Machine-learning estimates, not calculations

According to ML-predicted r2SCAN+rVV10, a hexagonal YSi₂ (10-10)/CoPt (001) junction has an ideal work of separation of 4.03 J m⁻².
At the ML-predicted r2SCAN+rVV10 level, a cubic Pr₂O₃ (110)/cubic ZnS (110) junction shows an ideal work of separation of 1.36 J m⁻².
At the ML-predicted r2SCAN+rVV10 level, a BaSe₃ (001)/t-HfO₂ (001) junction shows an ideal work of separation of 0.61 J m⁻².
According to ML-predicted r2SCAN+rVV10, Sb (0001)/W-terminated tungsten carbide-structured WC (0001) (remark: this method has passed no lab check, and failed one on pairs that react) has an ideal work of separation of 1.91 J m⁻².
At the ML-predicted r2SCAN+rVV10 level, Pm-3n Nb3Te(100) on P2/c YTaO4(001) (remark: this method failed a lab check: work of separation) shows an ideal work of separation of 1.68 J m⁻².
At the ML-predicted r2SCAN+rVV10 level, P-62m Yb3Si5(10-11) on Fm-3m Al(110) shows an ideal work of separation of 1.78 J m⁻².
According to ML-predicted r2SCAN+rVV10, a GaSe (0001) (P6₃/mmc)/NaI (100) junction has an ideal work of separation of 0.19 J m⁻².
At the ML-predicted r2SCAN+rVV10 level, P63/mmc PdTe(0001) on Cmcm YSi(001) shows an ideal work of separation of 2.85 J m⁻².
At the ML-predicted r2SCAN+rVV10 level, La (001)/β-NaFeO2-structured MgSiN₂ (100) (remark: this method failed its lab check) shows an ideal work of separation of 2.04 J m⁻².
According to ML-predicted r2SCAN+rVV10, a W₅Si₃ (100)/Sr₄P₂O (001) junction (remark: this method failed a lab check: work of separation) has an ideal work of separation of 1.7 J m⁻².
According to ML-predicted r2SCAN+rVV10, a Pd (110)/Bi₂Te₃ (0001) junction (remark: this method failed a lab check: work of separation) has an ideal work of separation of 2.15 J m⁻².
According to ML-predicted r2SCAN+rVV10, Pm-3m FeRh(110) on P4/mmm TiAlN2(001) [rock salt (100)] has an ideal work of separation of 2.93 J m⁻².
According to ML-predicted r2SCAN+rVV10, a GaAs (100)/CaSe (100) junction has an ideal work of separation of 0.74 J m⁻².
According to ML-predicted r2SCAN+rVV10, Fd-3m HfW2(100) on P2/c ScTaO4(110) (remark: this method failed a lab check: work of separation) has an ideal work of separation of 2.18 J m⁻².
At the ML-predicted r2SCAN+rVV10 level, a ZrS (001)/TiGe₂ (001) junction shows an ideal work of separation of 1.29 J m⁻².
According to ML-predicted r2SCAN+rVV10, Pnma CaZrO3(100) on Pnma LaScO3(001) has an ideal work of separation of 2.88 J m⁻².
At the ML-predicted r2SCAN+rVV10 level, a HfB₂ (10-11)/Ti₆O (0001) junction shows an ideal work of separation of 4.66 J m⁻².
According to ML-predicted r2SCAN+rVV10, a CoGe₂ (110)/TbMg (111) junction has an ideal work of separation of 2.96 J m⁻².
At the ML-predicted r2SCAN+rVV10 level, a TaIr₃ (110)/LaRh₂ (110) junction shows an ideal work of separation of 5.09 J m⁻².
According to ML-predicted r2SCAN+rVV10, a WTe₂ (001)/Nb₃Pt (111) junction has an ideal work of separation of 2.16 J m⁻².
According to ML-predicted r2SCAN+rVV10, a CoGa (110)/LuPd (110) junction has an ideal work of separation of 2.91 J m⁻².
At the ML-predicted r2SCAN+rVV10 level, a Bi₂TeO₆ (010)/NdAlO₃ (01-12) junction shows an ideal work of separation of 2.07 J m⁻².
According to ML-predicted r2SCAN+rVV10, P63/mmc Zr(0001) on Fm-3m NaCl(100) (remark: this method failed a lab check: work of separation) has an ideal work of separation of 0.48 J m⁻².
According to ML-predicted r2SCAN+rVV10, a Mo₂C (101)/AuZn (110) junction has an ideal work of separation of 3.01 J m⁻².